Surrogate-model predictions

Calculations on Fm-3m ScSe(100) on I4/mmm In(101) with ML-predicted r2SCAN+rVV10 yield a work of separation of 0.9 J/m². With ML-predicted r2SCAN+rVV10, we obtain for I4/mcm Ta2Si(101) on P-6m2 TaN(10-10) a work of separation of 3.4 J/m². Calculations on Pd₄S(110) deposited on Ag(100) with ML-predicted r2SCAN+rVV10 yield a work of separation of 2.8 J/m². With ML-predicted r2SCAN+rVV10, we obtain for Nb(110) deposited on YB₁₂(111) a work of separation of 7 J/m².